ML estimates for materials that may not exist (not simulated directly).

Al2SnSe (001) surface (space group I-42d, tetragonal)
functional: ML-r²SCAN+rVV10
filled surface states above valence top: 0.23 eV

Y2Zr2O5Se2 (space group I4/mmm, tetragonal)
functional: ML-DFT-r2SCAN
electron mass (in the ab plane): 0.6 m_e

BaLaYCdTe5 (space group Pc, monoclinic)
functional: ML-r²SCAN+rVV10
predicted least direct gap: 1.2 eV

Na2GeICl3 (space group Imm2)
functional: ML-r²SCAN+rVV10
density: 3.1 g/cm³